Surrogate-model predictions

According to surrogate r2SCAN+rVV10, the ZrSi2-type HfGe2(010)/orthorhombic YGe(111) interface has an ideal work of separation (W_sep) of 2.06 J m-2.
At the surrogate r2SCAN+rVV10 level, the cubic NbN(100)/orthorhombic ScGe(010) interface shows an ideal work of separation (W_sep) of 1.71 J m-2.
According to surrogate r2SCAN+rVV10, the cubic Mo3Si(110)/α-Al(110) interface has an ideal work of separation (W_sep) of 4.7 J m-2.
At the surrogate r2SCAN+rVV10 level, a film of Al(001) on HfSi(210) (remark: this method has passed no lab check, and failed one on pairs that react) shows a separation work of 2.33 J m-2.
At the surrogate r2SCAN+rVV10 level, the tetragonal Mo5Si3(100)/fcc Pb(100) interface shows an ideal work of separation (W_sep) of 2.34 J m-2.
According to surrogate r2SCAN+rVV10, the cubic AlAs(110)/rhombohedral KErS2(10-14) interface has an ideal work of separation (W_sep) of 0.66 J m-2.
At the surrogate r2SCAN+rVV10 level, I4/mmm Y2BiO2(103) on I-42d AgAlTe2(101) (remark: this method failed a lab check: work of separation) shows an ideal work of separation (W_sep) of 0.6 J m-2.
According to surrogate r2SCAN+rVV10, the orthorhombic YGe(010)/cubic Si(111) interface (remark: this method failed a lab check: work of separation) has an ideal work of separation (W_sep) of 2.39 J m-2.
At the surrogate r2SCAN+rVV10 level, the hexagonal YCu5(10-10)/half-Heusler LiZnN(110) interface (remark: this method failed a lab check: work of separation) shows an ideal work of separation (W_sep) of 2.36 J m-2.
At the surrogate r2SCAN+rVV10 level, Pm-3m LuPd(100) on P-31m BaSb2O6(10-12) (remark: this method failed a lab check: work of separation) shows an ideal work of separation (W_sep) of 3.79 J m-2.
According to surrogate r2SCAN+rVV10, the cubic VH2(111)/orthorhombic BaI2(001) interface (remark: this method failed a lab check: work of separation) has an ideal work of separation (W_sep) of 0.37 J m-2.
At the surrogate r2SCAN+rVV10 level, the cubic BaMoO3(100)/rhombohedral Ti8C5(01-12) interface shows an ideal work of separation (W_sep) of 3.93 J m-2.